These notes report only estimates from a machine-learned model of what the named methods would give, not calculations or measurements. Some random noise has been added.

This section concerns an extra Cu atom between lattice sites and the W-on-Si substitution side by side in silicon, whose defect binding energy (pair and separate parts all uncharged, positive means bound) in ML-predicted HSE06 is 1.7 eV.
ML-predicted HSE06 neutral-pair binding energy (positive when the pair is more stable than its separate neutral parts) for the nearest-neighbour pair of one Ru atom in place of a host Sr atom and an interstitial Au atom in SrTiO3: 4.56 eV.
Based on ML-predicted HSE06, the overall binding energy for a vacancy decorated with three Zn on adjacent substitutional sites in Si (remark: all defects neutral) is estimated at 5.3 eV.
For a single Zn interstitial where V3Ge (relaxed from COD 1538974) meets Ge(110) (remark: an idealized interface), ML-predicted r2SCAN gives the best-site segregation energy (interface minus semiconductor interior) as -2.07 eV.
We report the ML-predicted r2SCAN+rVV10 work of separation for an interface holding 1/3 ML of F between Sn(100) and Hf-ended HfB2(0001) (aluminium diboride structure) (remark: this method has passed no lab check, and failed one on pairs that react) as 2.1 J/m2.
In the ML-predicted r2SCAN description of a substitutional Sn atom at the interface of CaSi (CrB type) on Ge(001) (remark: an idealized interface), the segregation energy (dopant energy at the best interface site minus that inside the semiconductor) is -0.3 eV.
Checked the ML-predicted r2SCAN relaxed film-substrate work of separation for MnP-type NiSi(011) coated with Pb(001), with 10.6 Cl atoms per square nanometre at the boundary (remark: not checked against measurements) and got about 0.7 J/m2.
The pair binding energy for anatase TiO2 containing Sc at an interstitial site and a single F interstitial as nearest neighbours (remark: all defects neutral), according to ML-predicted HSE06, is about 3.6 eV.
ML-predicted r2SCAN | Zr at an interstitial site at an interface site in the Ga/Si(001) stack (remark: an idealized interface) | segregation energy (negative when the best interface site is more stable than a site inside the semiconductor) | about -2.53 eV
In the case of P substituting for As in the first coordination shell of Hf on the Ga sublattice in InGaAs2 (P-4m2), the neutral binding energy (referenced to the two isolated neutral defects, positive if pairing is favoured) from ML-predicted HSE06 is 0.25 eV.
Going by ML-predicted r2SCAN, the solute segregation energy (energy with the dopant at its preferred interface site less that with it in the semiconductor) for the Pt interstitial in the interfacial region of Pt3Si/SiGe(110) (remark: an idealized interface) should be -2.5 eV.
If ML-predicted HSE06 is used for rutile SnO2 with an extra Zr atom between lattice sites sitting right next to P at a site normally held by Sn, the resulting neutral-state binding energy is 2.4 eV.
System: Pt(111) in contact with LaInO3(001) (orthorhombic perovskite structure) across an interface containing 11.3 atoms/nm² of Cr (remark: not checked against measurements); functional: ML-predicted r2SCAN; work of separation (relaxed, with the impurity staying on whichever surface gives the lower energy): about 2.46 J/m².
In ML-predicted r2SCAN+rVV10, the relaxed work of adhesion associated with Ga(010) in contact with molybdenum disilicide-type WSi2(001) across an interface containing 3.2e14 atoms/cm² of F (remark: this method has passed no lab check, and failed one on pairs that react) is 1.3 J/m2.
The short answer is that the ML-predicted r2SCAN+rVV10 interfacial work of separation (both surfaces relaxed, impurity retained by the one that binds it more strongly) for Ru(0001) on litharge-type PbO(001) with F at a coverage of 0.80 ML where the two meet (remark: this method failed a lab check: a work of adhesion's change between two substrates) is 1.38 J/m².
Note that the ML-predicted HSE06 binding energy (separated minus paired, all defects neutral) for a substitutional Sb atom and substitutional Al on the Si site on neighbouring sites in Si is about 1.6 eV.
For one Na atom in place of a host Cu atom immediately neighbouring interstitial Nb in Cu2O (remark: all defects neutral), the binding energy expected from ML-predicted HSE06 is about 0.8 eV.
